## Cs$_2$GaSb$_2$ in Pnma, temperature: 300
ML-r2SCAN+rVV10 results
average LTC at room temperature excluding isotope scattering, from r2SCAN Boltzmann transport calculations: 0.317 W/mK

## SrCa$_2$V$_2$O$_8$ in R$\bar{3}$, T/K = 300
ML-r2SCAN meta-GGA results
lattice thermal conductivity without isotope scattering: 1.61 W/mK